Learned estimates of DFT results for known or invented materials (not first-principles results).

Ba3 Cr1 Cu2 Li2 O12 P2 [Cmcm, no. 63] by ML-r2SCAN+U => hole mass 9.7 m_e
In2 Mg1 Se2 Te2 [P1, no. 1] by ML-r2SCAN+rVV10 => hole mass 0.65 m_e
actinium nitride (AcN) [P6₃mc, no. 186] by ML-r2SCAN, averaged at 300 K, over all directions => mean hole mass 1.05 mₑ
Ge1 O3 Zn2 [Pna2₁, no. 33] by ML-r2SCAN => hole mass 1.86 m_e